ML estimates for possibly hypothetical materials (not simulated directly)

Calculations on the Si(Ga) defect in gallium aluminum nitride (Ga2AlN3) in Imm2 with ML-r2SCAN with HSE06 band edges (remark: further charges may be stable) yield an acceptor ionization energy (0/-1) of 4.0 eV.

With ML-HSE06, we obtain for HgSrF6·6H2O in P-1 an estimated energy band gap of 5.1 eV.

With ML-r2SCAN+rVV10 with HSE06 band edges, we obtain for tetragonal TeO2(101) covered by hexagonal Ti(0001) (remark: this method failed a lab check) an n-type Schottky barrier of 1.3 eV.

Calculations on SnB12Cl12 in Cm with ML-r²SCAN yield an estimated energy band gap of 2.8 eV.

Calculations on the Y-Cu-Ag-Mo compound Y8Cu3Ag4Mo in Pmmm with ML-r²SCAN yield an elastic shear modulus of 29 GPa.

With ML-r2SCAN+rVV10 with HSE06 band edges, we obtain for cubic ZrO2(111) covered by orthorhombic TiSi(210) (remark: this method failed a lab check) an n-type Schottky barrier of 1.2 eV.

With ML-r²SCAN, we obtain for OsTe2 in Pnnm (at 300 K) a lattice thermal conductivity κ_pure of isotopically pure material of 34 W/m·K.

With ML-r2SCAN with hybrid band edges, we obtain for the GaN/a-Lu0.8Si0.2O1.6 interface (remark: a learned potential made the glass; this method failed a lab check) a conduction-edge offset (Lu0.8Si0.2O1.6 minus GaN) of 2.0 eV.

Calculations on PrMn2P2B in P4/mmm with ML-r²SCAN yield a Drude plasma energy ħΩ_p of 2.8 eV.

With ML-r2SCAN+rVV10, we obtain for Zr–Ge–As–Se glass (31 at.% Zr, 15 at.% Ge, 15 at.% As and 39 at.% Se) (remark: a learned potential made the glass) a mass density (ρ) of 5.4 g/cm³.

With ML-HSE06, we obtain for iron hafnium protactinium oxide (FeHfPaO6) in P321 a formation energy from the elements of -3.1 eV/atom.

Calculations on an amorphous SiO2/HfO2 gate stack with 75% Ba–25% C oxide dipole layer with ML-r²SCAN (remark: a learned potential made the glass; this method failed a lab check; the HfO2 is largely crystalline) yield a ΔV_T of -1.29 V.

Calculations on strontium nickel sulfide (Sr3Ni2S6) in R-3c with ML-r2SCAN+U and HSE06 yield an ε_inf of 6.5.

With an ML model of a dielectric-dependent hybrid+SOC, we obtain for the PbTiO3/AgTaO3 interface on Ca0.5Pb0.5HfO3(001) (remark: this method failed a lab check) a conduction band offset (AgTaO3 relative to PbTiO3) of 0.4 eV.

Calculations on rubidium copper oxide (RbCuO) in I4/mmm with ML-r²SCAN yield a m_h of 7 mₑ.

Calculations on the Pd-Pt-Bi compound Pd2Pt9Bi in P4/mmm with ML-r²SCAN yield a Drude plasma energy ħΩ_p of 3.8 eV.

Calculations on Fe3Se2S in P63/mmc with ML-r2SCAN+rVV10 yield a bulk modulus K of 75 GPa.

With ML-r2SCAN+rVV10, we obtain for TiZnOx glass (Ti:Zn = 89:11) (remark: a learned potential made the glass) a ΔE_form of -3.2 eV/atom.

With ML-r²SCAN, we obtain for a (0001) slab of K2Y6Se3Te6 in P-31m a surface formation energy of 0.3 J m-2.

Calculations on bismuth rhodium fluoride (BiRhF6) in R-3 with ML-r²SCAN yield an elastic shear modulus of 18 GPa.

With ML-LDA, we obtain for Cu8As3Se in Pmma a bulk modulus K of 113 GPa.

With an ML model of the study of adsorption in HSE06+D4 (starting from r2SCAN's structures), we obtain for a (0001) slab of hafnium thorium carbide (HfThC2) in R-3m an E_ads(H) from HSE06+D4 of -1.1 eV.

With ML-r²SCAN, we obtain for a dilute Nb dopant in aluminium in P6/mmm a heat of solution with respect to the pure elemental solute of -1.0 eV.

Calculations on Hf3Si2 in contact with 3C-SiC(100) with ML-r2SCAN with HSE06 band edges (remark: this method failed a lab check) yield an n-type Schottky barrier of 0.4 eV.

With ML-DD-RSH-CAM, we obtain for the Vac(N) defect in VNCl2 in Cmc2_1 (remark: further charges may be stable) an acceptor ionization energy (0/-1) of 2.4 eV.

Calculations on barium yttrium titanium oxide (BaY2TiO6) in Cmc2_1 with ML-HSE06 yield an estimated energy band gap of 5.4 eV.

With ML-r2SCAN+rVV10, we obtain for calcium mercury telluride (Ca3HgTe4) in P-43m a direction-averaged coefficient of linear thermal expansion (CLTE) at 300 K of 5 ×10⁻⁶ K⁻¹.

Calculations on KYTe4O10 in P42/nbc with ML-r²SCAN yield a CBM effective mass of 1.3 mₑ.

With ML-r2SCAN+rVV10, we obtain for Mg4BAsSe4 in Pca2_1 (temperature: 300) an average LTC at 300 K excluding isotope scattering, from r2SCAN Boltzmann transport calculations of 9 W/m·K.

With ML-HSE06+SOC, we obtain for In0.5625Al0.4375As0.3125Sb0.6875/In0.1875Al0.0625Ga0.75As0.375Sb0.625 on GaSb(001) (remark: this method failed a lab check) a conduction band offset (In0.1875Al0.0625Ga0.75As0.375Sb0.625 relative to In0.5625Al0.4375As0.3125Sb0.6875) of -0.4 eV.

With ML-r²SCAN, we obtain for the Gd-Mg-Ti-V compound GdMgTiV in P2/c an elastic shear modulus of 28 GPa.

Calculations on silver zinc aluminum sulfide (AgZn2AlS4) in I-42m with ML-HSE06 yield an ε_inf of 5.2.